Surrogate-model predictions

With ML-estimated r²SCAN+rVV10, we obtain for hexagonal LaZn₅ (101̄0) on top of spinel ZnRh₂O₄ (100) (remark: this method failed a lab check: work of separation) a work of separation of 4 J/m². With ML-estimated r²SCAN+rVV10, we obtain for hexagonal Mn₅Ge₃ (101̄0) on top of monoclinic NbSe₃ (001) a work of separation of 1.2 J/m². With ML-estimated r²SCAN+rVV10, we obtain for hexagonal SrAg₅ (101̄0) on top of hexagonal Ni₃N (101̄1) a work of separation of 2.6 J/m². Calculations on B2 HoMg (110) on top of fcc Rh (111) with ML-estimated r²SCAN+rVV10 yield a work of separation of 4.2 J/m². With ML-estimated r²SCAN+rVV10, we obtain for Fm-3m Co2MnSi(110) on P-3m1 CaCd2Sb2(0001) (remark: this method failed a lab check: work of separation) a work of separation of 1.7 J/m². Calculations on Cmcm CaAg(111) on Ama2 Sr2SnS4(010) with ML-estimated r²SCAN+rVV10 (remark: this method failed a lab check: work of separation) yield a work of separation of 1 J/m². Calculations on monoclinic Co₂Al₉ (001) on top of cubic AlP (100) with ML-estimated r²SCAN+rVV10 (remark: this method failed a lab check: work of separation) yield a work of separation of 2 J/m². Calculations on Fm-3m YH2(111) on P63/mcm Ti5Si3(0001) with ML-estimated r²SCAN+rVV10 yield a work of separation of 2 J/m². Calculations on hexagonal ZnO (101̄0) on top of trigonal MgO₂H₂ (0001) with ML-estimated r²SCAN+rVV10 yield a work of separation of 0.9 J/m². With ML-estimated r²SCAN+rVV10, we obtain for trigonal SrSb₂O₆ (101̄2) on top of kesterite Cu₂ZnSnS₄ (100) a work of separation of 1 J/m². With ML-estimated r²SCAN+rVV10, we obtain for fcc Au (111) on top of cubic RuAl (111) a work of separation of 3.2 J/m². With ML-estimated r²SCAN+rVV10, we obtain for Rh(111) on Y-ended YB2(0001) (aluminium diboride structure) (remark: this method has passed no lab check, and failed one on pairs that react) a work of separation of 4.3 J/m². Calculations on zircon-type HfSiO₄ (100) on top of orthorhombic Ca₃SiO (110) with ML-estimated r²SCAN+rVV10 yield a work of separation of 1.1 J/m². Calculations on tetragonal Ni₃P (100) on top of tetragonal Nb₃B₂ (110) with ML-estimated r²SCAN+rVV10 yield a work of separation of 4.7 J/m². Calculations on Cd(0001) on Sr2TiO4(001) (K2NiF4 structure) with ML-estimated r²SCAN+rVV10 (remark: this method failed a lab check: a work of adhesion's change between two substrates) yield a work of separation of 0.6 J/m². With ML-estimated r²SCAN+rVV10, we obtain for monoclinic BaBiO₃ (010) on top of cubic InAs (110) a work of separation of 1.2 J/m².